HgSnTe4Tl2 in Pmn21, no. 31 was studied in ML-r2SCAN+rVV10, where its shear modulus equals 10.2 GPa. (NH4)2MgF4 in P21/c was studied in ML-r2SCAN+rVV10, where its shear modulus equals 24.4 GPa.